Approximate values from a learned model for known or invented materials

| Formula | Symmetry | Case | Method | Remark | Result |
|---|---|---|---|---|---|
| junction between AlAs0.3125Sb0.6875 and Cd0.0625Mg0.9375Se grown on InP(110) | - | - | ML-HSE06 with spin–orbit coupling | this method failed a lab check | valence-band offset (AlAs0.3125Sb0.6875 minus Cd0.0625Mg0.9375Se) 2.2 eV |
| Mo2GaC(0001)/Cu3TaTe4(100) interface | - | - | ML-r2SCAN+rVV10 | this method failed a lab check | work of separation 2.0 J/m2 |
| hexagonal Rb3Bi7S9Te3 | P63cm, No. 185 | - | ML-r²SCAN | - | estimated band gap Eg 1.1 eV |
| monoclinic ordered Sr0.5Ca0.5C2O4(010) surface | Cc, No. 9 | from the bulk band edges | ML-r²SCAN | - | valence band maximum below the vacuum level 7.1 eV |